# Output of a DFT surrogate

Crystal  Method  Remark  Result
Fd-3m La2Hf2O7(110) on I41/amd TbVO4(100)  ML-r2SCAN+rVV10 with HSE06 band edges  4f levels left out  barrier height for holes going from La<sub>2</sub>Hf<sub>2</sub>O<sub>7</sub> to TbVO<sub>4</sub> 0.99 eV
ZnO(0001)B grown on Bi<sub>2</sub>MoO<sub>6</sub>(100)  ML-r2SCAN+rVV10 with HSE06 band edges  -  barrier height for holes going from ZnO to Bi<sub>2</sub>MoO<sub>6</sub> 0.28 eV
rhombohedral Ga<sub>2</sub>O<sub>3</sub>(01-12) grown on CsBaF<sub>3</sub>(100) (Pm-3m), lattice match 3  ML-r2SCAN+rVV10 with HSE06 band edges  -  barrier height for holes going from Ga<sub>2</sub>O<sub>3</sub> to CsBaF<sub>3</sub> 1.89 eV
cubic Rb2PtCl6(111)/cubic Rb2PbCl6(111) heterojunction  ML-r2SCAN+rVV10 with HSE06 band edges  -  barrier height for holes going from Rb<sub>2</sub>PtCl<sub>6</sub> to Rb<sub>2</sub>PbCl<sub>6</sub> 0.22 eV
P63/mmc YCuO2(11-20) on I4/mmm Ba2HfS4(001)  ML-r2SCAN+rVV10 with HSE06 band edges  -  barrier height for holes going from YCuO<sub>2</sub> to Ba<sub>2</sub>HfS<sub>4</sub> -0.04 eV
CeO<sub>2</sub>(111) grown on CuRhO<sub>2</sub>(10-14)  ML-r2SCAN+rVV10 with HSE06 band edges  -  barrier height for holes going from CeO<sub>2</sub> to CuRhO<sub>2</sub> -1.47 eV
CdF<sub>2</sub>(111) grown on Sn<sub>3</sub>N<sub>4</sub>(10-10) (P6<sub>3</sub>/m)  ML-r2SCAN+rVV10 with HSE06 band edges  -  barrier height for holes going from CdF<sub>2</sub> to Sn<sub>3</sub>N<sub>4</sub> -3.24 eV
FeSe<sub>2</sub>(010) grown on cubic La<sub>2</sub>O<sub>3</sub>(110)  ML-r2SCAN+rVV10 with HSE06 band edges  -  barrier height for holes going from FeSe<sub>2</sub> to La<sub>2</sub>O<sub>3</sub> 1.20 eV